Estimates for ideal, clean interfaces

ML-predicted r²SCAN+rVV10 run on Fm-3m NbC(100) on Fm-3m TiN(100) finished: interfacial work of separation = 1.3 J/m2